monoclinic silver rubidium fluoride (AgRbF<sub>2</sub>) (space group P2<sub>1</sub>/m, monoclinic) by ML-r2SCAN with spin–orbit coupling -> conduction-band spin splitting 0.0 meV
monoclinic lithium yttrium actinium sulfide (Li<sub>3</sub>Y<sub>2</sub>AcS<sub>6</sub>) (space group C2/m, monoclinic) by ML-r2SCAN with spin–orbit coupling -> conduction-band spin splitting 0.0 meV
rhombohedral C<sub>12</sub>H<sub>30</sub>ClRbN<sub>6</sub>S<sub>6</sub> (space group R-3, rhombohedral) by ML-r2SCAN with spin–orbit coupling -> conduction-band spin splitting 0.0 meV
monoclinic potassium niobium telluride (KNbTe<sub>4</sub>) (space group C2/c, monoclinic) by ML-r2SCAN with spin–orbit coupling -> conduction-band spin splitting 0.0 meV
triclinic C<sub>16</sub>H<sub>21</sub>NOZr (space group P-1, triclinic) by ML-r2SCAN with spin–orbit coupling -> conduction-band spin splitting 0.0 meV
monoclinic C<sub>32</sub>H<sub>32</sub>Br<sub>2</sub>O<sub>4</sub>Fe (space group C2, monoclinic) by ML-r2SCAN with spin–orbit coupling -> conduction-band spin splitting 0.1 meV
BaYAuSe3 (space group P21/m) by ML-r2SCAN with spin–orbit coupling -> conduction-band spin splitting 0.0 meV
tetragonal strontium aluminum indium telluride (Sr<sub>2</sub>AlInTe<sub>5</sub>) (space group P-42m, tetragonal) by ML-r2SCAN with spin–orbit coupling -> conduction-band spin splitting 7.3 meV
tetragonal cesium mercury palladium chloride (Cs<sub>2</sub>HgPdCl<sub>6</sub>) (space group I4/mmm, tetragonal) by ML-r2SCAN with spin–orbit coupling -> conduction-band spin splitting 0.0 meV
trigonal lead hafnium fluoride (PbHfF<sub>6</sub>) (space group P-31c, trigonal) by ML-r2SCAN with spin–orbit coupling -> conduction-band spin splitting 0.0 meV
rhombohedral zinc molybdenum tin fluoride (ZnMo<sub>2</sub>SnF<sub>6</sub>) (space group R-3, rhombohedral) by ML-r2SCAN with spin–orbit coupling -> conduction-band spin splitting 0.0 meV
tetragonal NH<sub>4</sub>TlF<sub>4</sub> (space group I4<sub>1</sub>/a, tetragonal) by ML-r2SCAN with spin–orbit coupling -> conduction-band spin splitting 0.0 meV
orthorhombic C<sub>11</sub>H<sub>12</sub>Cl<sub>2</sub>N<sub>2</sub>S<sub>2</sub> (space group Fdd2, orthorhombic) by ML-r2SCAN with spin–orbit coupling -> conduction-band spin splitting 0.0 meV
orthorhombic potassium cesium fluoride (K<sub>2</sub>CsF<sub>3</sub>) (space group Immm, orthorhombic) by ML-r2SCAN with spin–orbit coupling -> conduction-band spin splitting 0.0 meV
Na2ZrWN4 (space group I-4) by ML-r2SCAN with spin–orbit coupling -> conduction-band spin splitting 0.2 meV
monoclinic C<sub>9</sub>H<sub>12</sub>Br<sub>4</sub>O<sub>2</sub>S (space group C2/m, monoclinic) by ML-r2SCAN with spin–orbit coupling -> conduction-band spin splitting 0.0 meV